Calculated results with some random noise added

We ran approximate HSE06 on Ga on As's site next to O on As's site in zinc-blende GaAs (space group F-43m) (remark: the host may rearrange around Ga_As–O_As(-3); at or just beyond a band edge in HSE06) and found that its transition level (1-/3-) above Ev is 1.41 eV.
When the F_i–N_O complex in monoclinic zirconium(IV) oxide is calculated with approximate HSE06 (remark: N_O–F_i(+4) can rearrange into a lower defect; the host may rearrange around N_O–F_i(+4); N_O–F_i(+3) can rearrange into a lower defect; the host may rearrange around N_O–F_i(+3); N_O–F_i can rearrange into a lower defect), the transition level (4+/3+) above Ev is 0.87 eV.
When the V_O–Zr_Ga complex in β-gallium sesquioxide (space group C2/m) is calculated with approximate HSE06 (remark: at or just beyond a band edge in HSE06), the acceptor level (0/1-) above Ev is 4.38 eV.
When S on O's site next to W on Hf's site in monoclinic HfO2 (space group P21/c) is calculated with approximate HSE06 (remark: some electrons of S_O–W_Hf(-3) may be the host's own; some electrons of S_O–W_Hf(-4) may be the host's own; a level of S_O–W_Hf may be missing), the transition level (3-/4-) above Ev is 5.33 eV.
When C on Si's site next to interstitial Cl in diamond cubic Si (space group Fd-3m) is calculated with approximate HSE06 (remark: the host may rearrange around C_Si–Cl_i(0)), the acceptor level (0/1-) above Ev is 1.06 eV.
When the B_Si–Al_Si complex in 4H-carborundum (space group P63mc) is calculated with approximate HSE06, the double acceptor level (1-/2-) above Ev is 0.69 eV.
We ran approximate HSE06 on the W_Hf–La_Zr complex in hafnium zirconate (space group Pc) (ordered alloy) and found that its double acceptor level (1-/2-) above Ev is 4.65 eV.
When La on Ca's site next to a vacancy of Ca in CaF2 (space group Fm-3m) is calculated with approximate HSE06 (remark: at or just beyond a band edge in HSE06), the double acceptor level (1-/2-) above Ev is 9.56 eV.